Surrogate-model predictions

ML-predicted r2SCAN+rVV10 gives a tetragonal gadolinium vanadate (100)/rhombohedral Sb2Te2Se(0001) stack a work of separation of 0.28 J/m².
ML-predicted r2SCAN+rVV10 gives a cubic praseodymium(III) oxide (110)/cubic zinc sulfide (110) stack a work of separation of 1.36 J/m².
ML-predicted r2SCAN+rVV10 gives P-43m Cu3TaSe4(110) on R-3c LaAlO3(01-12) a work of separation of 1.01 J/m².
ML-predicted r2SCAN+rVV10 predicts that a hexagonal molybdenum phosphide (10-11)/orthorhombic copper diselenide (010) stack has a work of separation of 1.93 J/m².